At the ML-r2SCAN level, a neutral Zn vacancy in ZnMo2O7 (P-1) (Zn-rich) shows a defect formation energy of 6.65 eV.

According to ML-r2SCAN, a neutral missing O atom in Ra2CrWO8 (I-4) (oxygen-rich environment) has a defect formation energy of 3.74 eV.